# Properties predicted by machine learning for known or invented materials (not simulated directly)

NaSbO3/AgSbO3 on a (001) GdScO3 substrate by an ML model of a dielectric-dependent hybrid+SOC (remark: this method failed a lab check) → valence-band offset (NaSbO3 minus AgSbO3) -1.26 eV
In0.6875Ga0.3125As0.4375Sb0.5625/MgS1−xTex (x = 0.5) on a (001) GaAs0.375Sb0.625 substrate by ML-HSE06+SOC (remark: this method failed a lab check) → valence-band offset (In0.6875Ga0.3125As0.4375Sb0.5625 minus MgS0.5Te0.5) 1.54 eV
InSb3S6 (P21/m) by ML-r2SCAN and r2SCAN+rVV10 → static ε_r 33.8
BaGa2As2 (P21/c), C on As's site by ML-r2SCAN+rVV10 with HSE06 band edges (remark: further charges may be stable) → (0/-1) thermodynamic transition level above the valence band edge 0.14 eV
(001) Sm5Ir2O12 surface (C2/m) by ML-r2SCAN+rVV10 → E_surf 1.23 J/m2
MgIn2As2 (P63/mmc) by ML-r2SCAN+rVV10 → bulk modulus B 56 GPa
K6SbAsS3O3 (Pnma) by ML-r2SCAN+rVV10 → shear modulus μ 13.0 GPa
C6H6BrCuNO4 (P21/c) by ML-DFT-HSE06 → predicted E_g 3.66 eV
(0001) NiPdV2O8 surface (P-3m1) by ML-DFT-r2SCAN → ionisation energy 8.12 eV
Ni3Si on Ga2AsSb(001) by ML-DFT-r2SCAN → interfacial energy per unit area (γ_int) 1.11 J/m2
MoNb2Se2Al4 (P3m1) by ML-DFT-HSE06 → predicted E_g 0.00 eV
non-crystalline Mn66Hf25N9 (at.%) by ML-DFT-r2SCAN (remark: a learned potential made the glass) → ΔE_f -0.10 eV per atom